Estimates, from a fitted model

# ML-estimated energy gap [electron-volts]; ML-estimated highest Γ-point phonon frequency [cm⁻¹]
Rb1.93Na0.07ZnS2 is 3.8 340
HfSe1.93Te0.07 is 1.1 230
RhAsS is 1.3 390
yttrium(III) selenide (Y2Se3) is 2.2 220
ScGaS3 is 2.6 420
Ba6Mo2ON6 is 0.9 930
Sr2BiPO6 is 3.5 1000
Ca0.06Zn0.94O is 3.3 580